Estimated by a model fitted to DFT

Q: What does ML-r2SCAN+rVV10 give for Fm-3m Rh(111) on C2/c Cu6Sn5(100)?
A: The W_sep is 3.36 J/m^2.

Task: estimate the ML-r2SCAN+rVV10 result for a M'-GdTaO4(001)/zinc-blende BeTe(110) junction.
Answer: W_sep 1.06 J/m^2

Q: What does ML-r2SCAN+rVV10 give for a tetragonal Pd4S(110)/defect chalcopyrite ZnAl2Se4(100) junction (remark: this method failed a lab check: work of separation)?
A: The W_sep is 1.25 J/m^2.

Task: estimate the ML-r2SCAN+rVV10 result for a cubic LaPd3(100)/orthorhombic LaYO3(100) junction (remark: this method failed a lab check: work of separation).
Answer: W_sep 1.28 J/m^2

Task: estimate the ML-r2SCAN+rVV10 result for Pm-3m ScPd3(100) on Pm-3m YPt3(100).
Answer: W_sep 5.24 J/m^2

Task: estimate the ML-r2SCAN+rVV10 result for a hexagonal LaGa2(0001)/L10 NbIr(101) junction.
Answer: W_sep 3.25 J/m^2

Q: What does ML-r2SCAN+rVV10 give for Fm-3m Ag(111) on Im-3m Nb(110)?
A: The W_sep is 2.92 J/m^2.

Task: estimate the ML-r2SCAN+rVV10 result for a cubic CoGa(110)/cubic Nb3Al2C(110) junction.
Answer: W_sep 3.39 J/m^2

Q: What does ML-r2SCAN+rVV10 give for a L10 NbIr(101)/trigonal Sb2Te(0001) junction?
A: The W_sep is 1.79 J/m^2.

Task: estimate the ML-r2SCAN+rVV10 result for a monoclinic ZrSe3(001)/rhombohedral Sr3P2O8(0001) junction.
Answer: W_sep 0.3 J/m^2

Task: estimate the ML-r2SCAN+rVV10 result for Fm-3m TaC(100) on R-3m CaCN2(01-12) (remark: this method failed a lab check: work of separation).
Answer: W_sep 0.86 J/m^2

Task: estimate the ML-r2SCAN+rVV10 result for a tetragonal Si3Ge(110) [diamond structure (100)]/cubic CoAl2O4(100) junction.
Answer: W_sep 2.44 J/m^2

Task: estimate the ML-r2SCAN+rVV10 result for a fcc Cu(111)/tetragonal Nb3Si2(100) junction.
Answer: W_sep 3.29 J/m^2

Task: estimate the ML-r2SCAN+rVV10 result for Pm-3m YAg(110) on I4/mcm Nb5Ge3(211).
Answer: W_sep 2.58 J/m^2

Q: What does ML-r2SCAN+rVV10 give for a pyrochlore Bi2Ir2O7(100)/monoclinic TiS3(001) junction (remark: this method failed a lab check: work of separation)?
A: The W_sep is 0.63 J/m^2.

Q: What does ML-r2SCAN+rVV10 give for a monoclinic La2Si2O7(011)/tetragonal InGaP2(112) [zincblende (110)] junction?
A: The W_sep is 0.78 J/m^2.

Q: What does ML-r2SCAN+rVV10 give for the Si-terminated Mo3Si(110)/Co(0001) interface (remark: this method has passed no lab check, and failed one on pairs that react)?
A: The W_sep is 3.93 J/m^2.

Q: What does ML-r2SCAN+rVV10 give for Pm-3m TmAu(111) on I4/m Ba2CaWO6(110) (remark: this method failed a lab check: work of separation)?
A: The W_sep is 2.13 J/m^2.

Task: estimate the ML-r2SCAN+rVV10 result for Pa-3 CuS2(110) on Pna21 BiInO3(100) (remark: this method failed a lab check: work of separation).
Answer: W_sep 0.99 J/m^2

Task: estimate the ML-r2SCAN+rVV10 result for a half-Heusler NdPdBi(100)/rhombohedral AlF3(01-12) junction.
Answer: W_sep 0.84 J/m^2

Task: estimate the ML-r2SCAN+rVV10 result for an orthorhombic ScAlN2(110) [wurtzite (10-10)]/tetragonal InGaAs2(112) [zincblende (110)] junction.
Answer: W_sep 1.09 J/m^2

Task: estimate the ML-r2SCAN+rVV10 result for a hexagonal MnSb(10-10)/monoclinic Nb2Se(001) junction.
Answer: W_sep 0.99 J/m^2

Q: What does ML-r2SCAN+rVV10 give for a cubic BaNbO3(111)/hexagonal WC(10-11) junction?
A: The W_sep is 2.94 J/m^2.

Q: What does ML-r2SCAN+rVV10 give for a tetragonal Ta2B(001)/tetragonal TiAl(110) junction?
A: The W_sep is 4.46 J/m^2.